| crystal | space group | case | theory | remark | result |
|---|---|---|---|---|---|
| Ga2Ir2Ge | C2/c | - | ML-r²SCAN | - | incompressibility 161 GPa |
| HfS3 | Cmcm | N atom occupying a S lattice site (NS) | ML-r²SCAN+rVV10 with HSE06 band edges | further charges may be stable | (0/1−) CTL above the VBM 1.04 eV |
| BaPb4O9 | Pmmn | neutral Pb vacancy, Pb-rich | ML-r²SCAN | - | ΔEf 6.02 eV |
| AsSbTeSe glass (atomic ratio As:Sb:Te:Se = 10:42:19:29) | - | - | ML-r²SCAN+rVV10 | a learned potential made the glass | mass density 5.54 g cm⁻³ |
| Cs7Ca8H14F9 | P4/mmm | - | ML-HSE06 | - | formation energy -1.71 eV per atom |
| LiInBaCd(PO4)2(SO4) | P-3 | - | ML-r²SCAN+rVV10 | - | predicted energy band gap 4.33 eV |
| Y–Ba–O glass (31.2 at.% Y, 11 at.% Ba and 57.8 at.% O) | - | - | ML-r²SCAN+rVV10 | a learned potential made the glass | mass density 5.12 g cm⁻³ |
| K8H4Br3ClO4 | I4 | - | ML-r²SCAN | - | rigidity modulus 9.8 GPa |
| Na(O2)F2 | Fmm2 | - | ML-r²SCAN+rVV10 | - | me* 8.6 mₑ |
| GaZn3 | P63/mmc | (10-10) surface plane | ML-r²SCAN | - | work function 4.29 eV |
| Mg2RhBi2 | I41/amd | - | ML-r²SCAN | - | room-temperature resistivity 42.8 micro-ohm cm |
| Cs2Pd3Se4 | Fddd | - | ML-r²SCAN+rVV10 | without LO-TO splitting | highest optical phonon frequency at Γ 250 cm^-1 |